Machine-learning estimates, not calculations

Q: What does ML-estimated r2SCAN+rVV10 give for CrSi$_2$(10$\bar{1}$0) covered by VIr$_3$(110) (remark: this method failed a lab check: work of separation)?
A: The work of interfacial separation is 5.2 J m⁻².

Q: What does ML-estimated r2SCAN+rVV10 give for hexagonal YSi$_2$(11$\bar{2}$0) covered by PtGe(011)?
A: The work of interfacial separation is 1.7 J m⁻².

Q: What does ML-estimated r2SCAN+rVV10 give for HfIr$_3$(111) covered by AuSn$_4$(010)?
A: The work of interfacial separation is 2.8 J m⁻².

Task: estimate the ML-estimated r2SCAN+rVV10 result for NdB$_3$O$_6$(10$\bar{1}$) covered by YAg(100) (remark: this method failed a lab check: work of separation).
Answer: work of interfacial separation 1.7 J m⁻²

Q: What does ML-estimated r2SCAN+rVV10 give for P-43n Ag3PO4(110) on P-4m2 InGaAs2(100) [zincblende (110)]?
A: The work of interfacial separation is 1.1 J m⁻².

Q: What does ML-estimated r2SCAN+rVV10 give for LiBr(110) covered by KDyS$_2$(0001)?
A: The work of interfacial separation is 0.3 J m⁻².

Q: What does ML-estimated r2SCAN+rVV10 give for CrB$_4$(100) covered by NbB$_2$(10$\bar{1}$1)?
A: The work of interfacial separation is 4 J m⁻².

Q: What does ML-estimated r2SCAN+rVV10 give for Fm-3m Cu(110) on Pnma TiSi(001)?
A: The work of interfacial separation is 2.9 J m⁻².

Q: What does ML-estimated r2SCAN+rVV10 give for Ccce AuSn4(010) on P-3m1 NiTe2(0001)?
A: The work of interfacial separation is 0.5 J m⁻².

Q: What does ML-estimated r2SCAN+rVV10 give for Ta$_5$Si$_3$(101) covered by ThRh$_3$(111)?
A: The work of interfacial separation is 4.4 J m⁻².

Q: What does ML-estimated r2SCAN+rVV10 give for Pm-3m VRh3(100) on Pm-3m Ni3Si(100)?
A: The work of interfacial separation is 5.2 J m⁻².

Task: estimate the ML-estimated r2SCAN+rVV10 result for Cs$_2$ZrCl$_6$(110) covered by AlB$_2$(0001) (remark: this method failed a lab check: work of separation).
Answer: work of interfacial separation 0.2 J m⁻²

Task: estimate the ML-estimated r2SCAN+rVV10 result for YGe(010) covered by Ni$_3$Si(111).
Answer: work of interfacial separation 3 J m⁻²

Task: estimate the ML-estimated r2SCAN+rVV10 result for ZrGeO$_4$(112) covered by Ag$_3$Sn(001) (remark: this method failed a lab check: work of separation).
Answer: work of interfacial separation 0.9 J m⁻²

Q: What does ML-estimated r2SCAN+rVV10 give for the HgI2(001) (P42/nmc)/RbLaS2(10-14) (R-3m) interface?
A: The work of interfacial separation is 0.3 J m⁻².

Q: What does ML-estimated r2SCAN+rVV10 give for Pm-3m TlCl(110) on R-3m GeSb2Te4(0001)?
A: The work of interfacial separation is 0.3 J m⁻².

Q: What does ML-estimated r2SCAN+rVV10 give for I-42d CuInTe2(110) on Pbcn Rh2S3(010)?
A: The work of interfacial separation is 1.1 J m⁻².

Q: What does ML-estimated r2SCAN+rVV10 give for Fm-3m Ag(111) on Pnma MoGe2(100)?
A: The work of interfacial separation is 2 J m⁻².

Q: What does ML-estimated r2SCAN+rVV10 give for Pt3Sn(111) on Li-ended LiAlO2(101) (γ-LiAlO2 structure) (remark: this method failed a lab check: a work of adhesion's change between two substrates)?
A: The work of separation (WoS) is 0.8 J m⁻².

Task: estimate the ML-estimated r2SCAN+rVV10 result for a Co(0001) coating on scheelite-structured BaWO$_4$(101) (remark: this method failed a lab check: a work of adhesion's change between two substrates).
Answer: work of separation (WoS) 0.6 J m⁻²

Q: What does ML-estimated r2SCAN+rVV10 give for a Sr(001) coating on delafossite-structured PdCoO$_2$(01$\bar{1}$2) (remark: this method has passed no lab check, and failed one on pairs that react)?
A: The work of separation (WoS) is 2.1 J m⁻².

Q: What does ML-estimated r2SCAN+rVV10 give for Ti(10$\bar{1}$0) covered by NbTe$_2$(10$\bar{1}$)?
A: The work of interfacial separation is 2.2 J m⁻².

Q: What does ML-estimated r2SCAN+rVV10 give for Co$_2$Si(101) covered by Ta$_3$B$_2$(100)?
A: The work of interfacial separation is 5.1 J m⁻².

Q: What does ML-estimated r2SCAN+rVV10 give for cubic HfO$_2$(111) covered by Bi$_2$Te$_2$Se(0001)?
A: The work of interfacial separation is 0.3 J m⁻².